the In0.1875Al0.125Ga0.6875As/Mg0.625Zn0.375S heterojunction, (001) orientation, at the in-plane lattice constant of GaAs was studied in ML-HSE06 + SOC (remark: this method failed a lab check), where its VBM of In0.1875Al0.125Ga0.6875As relative to Zn0.375Mg0.625S equals 2.13 eV.